Surrogate-model predictions for possibly hypothetical materials (not calculations).

We ran ML-r2SCAN+rVV10 on the Ti₂PS₂ bilayer (remark: this method failed a lab check) and found that its work of adhesion (W_ad) is 0.371 J/m^2.

We ran ML-r2SCAN+rVV10 on bilayer VMn2S2 (remark: this method failed a lab check) and found that its work of adhesion (W_ad) is 0.402 J/m^2.

When the TaPdS₅ bilayer is calculated with ML-r2SCAN+rVV10 (remark: this method failed a lab check), the work of adhesion (W_ad) is 0.341 J/m^2.

We ran ML-r2SCAN+rVV10 on the AuAgBr₄ bilayer (remark: this method failed a lab check) and found that its work of adhesion (W_ad) is 0.246 J/m^2.

When bilayer IrSe2 is calculated with ML-r2SCAN+rVV10 (remark: this method failed a lab check), the work of adhesion (W_ad) is 0.612 J/m^2.

We ran ML-r2SCAN+rVV10 on bilayer YGeAs (remark: this method failed a lab check) and found that its work of adhesion (W_ad) is 0.385 J/m^2.

When the GeAs₂S₆ bilayer is calculated with ML-r2SCAN+rVV10 (remark: this method failed a lab check), the work of adhesion (W_ad) is 0.262 J/m^2.

When bilayer PSe is calculated with ML-r2SCAN+rVV10 (remark: this method failed a lab check), the work of adhesion (W_ad) is 0.257 J/m^2.

We ran ML-r2SCAN+rVV10 on the PtBr₄ bilayer (remark: this method failed a lab check) and found that its work of adhesion (W_ad) is 0.235 J/m^2.

We ran ML-r2SCAN+rVV10 on bilayer CrCu2Se4 (remark: this method failed a lab check) and found that its work of adhesion (W_ad) is 0.354 J/m^2.

When the Mg₂Al₂Te₅ bilayer is calculated with ML-r2SCAN+rVV10 (remark: this method failed a lab check), the work of adhesion (W_ad) is 0.227 J/m^2.

We ran ML-r2SCAN+rVV10 on the LaBr₃ bilayer (remark: this method failed a lab check) and found that its work of adhesion (W_ad) is 0.286 J/m^2.

We ran ML-r2SCAN+rVV10 on the Bi₂TeSe₂ bilayer (remark: this method failed a lab check) and found that its work of adhesion (W_ad) is 0.291 J/m^2.

When bilayer PdSeS is calculated with ML-r2SCAN+rVV10 (remark: this method failed a lab check), the work of adhesion (W_ad) is 0.413 J/m^2.

When bilayer TiCu2Se4 is calculated with ML-r2SCAN+rVV10 (remark: this method failed a lab check), the work of adhesion (W_ad) is 0.367 J/m^2.

When the LiAuI₄ bilayer is calculated with ML-r2SCAN+rVV10 (remark: this method failed a lab check), the work of adhesion (W_ad) is 0.247 J/m^2.

When the GaCdCl bilayer is calculated with ML-r2SCAN+rVV10 (remark: this method failed a lab check), the work of adhesion (W_ad) is 0.265 J/m^2.

When the PdTeSe bilayer is calculated with ML-r2SCAN+rVV10 (remark: this method failed a lab check), the work of adhesion (W_ad) is 0.597 J/m^2.

When bilayer NaB(OH)4 is calculated with ML-r2SCAN+rVV10 (remark: this method failed a lab check), the work of adhesion (W_ad) is 0.563 J/m^2.

When the MnSe bilayer is calculated with ML-r2SCAN+rVV10 (remark: this method failed a lab check), the work of adhesion (W_ad) is 0.350 J/m^2.

When the GeI₂ bilayer is calculated with ML-r2SCAN+rVV10 (remark: this method failed a lab check), the work of adhesion (W_ad) is 0.202 J/m^2.

When bilayer TiTeSe4 is calculated with ML-r2SCAN+rVV10 (remark: this method failed a lab check), the work of adhesion (W_ad) is 0.293 J/m^2.

When the InSiS₃ bilayer is calculated with ML-r2SCAN+rVV10 (remark: this method failed a lab check), the work of adhesion (W_ad) is 0.242 J/m^2.

When the Zr₂PTe₂ bilayer is calculated with ML-r2SCAN+rVV10 (remark: this method failed a lab check), the work of adhesion (W_ad) is 0.361 J/m^2.